In place of calculations or measurements, all entries below give a machine-learned model's estimate of what the named method would yield. Some random noise has been added.

This section concerns Bi occupying one Si site at the plane of contact between Nb3Ga2 and Si(110) (remark: an idealized interface), whose segregation energy (final minus initial energy as the dopant leaves the semiconductor interior for the best interface site) in estimated r2SCAN is -1.2 eV.
The predicted dopant segregation energy (positive if the dopant prefers the semiconductor interior to every interface site) for the Hf5Ge3 (Mn5Si3 type)/Si(110) interface with one Al atom in an interstitial position (remark: an idealized interface), using estimated r2SCAN, is about -3.16 eV.
Method: estimated r2SCAN; property: dopant segregation energy (best interface site relative to the semiconductor interior, negative if the interface is preferred); structure: the WGe2 (MoSi2 type)/Si(110) heterointerface hosting one W atom in an interstitial position (remark: an idealized interface); value: -1.8 eV.
Note on a single Pt interstitial located at the Si(001)/amorphous Sc0.6La0.4O1.5 boundary (remark: an idealized interface; a learned potential made the glass): solute segregation energy (energy with the dopant at its preferred interface site less that with it in the semiconductor) with estimated r2SCAN is -0.1 eV.
Estimated r2SCAN bulk-to-interface segregation energy for a single Al interstitial at the buried interface of RhGe-covered SiGe(110) (remark: an idealized interface): about -3.3 eV.
Our estimated r2SCAN estimate of the interfacial segregation energy (energy at the preferred interface site, taking the semiconductor interior as zero) for the C_i defect at the plane of contact between Y2In (relaxed from COD 1539401) and Si(111) (remark: an idealized interface) is -3.8 eV.
In this work, the segregation energy (minimum dopant energy over interface sites minus its energy within the semiconductor) for an extra Al atom between lattice sites at the junction of In and Si(111) (remark: an idealized interface) at the estimated r2SCAN level is -2.0 eV.
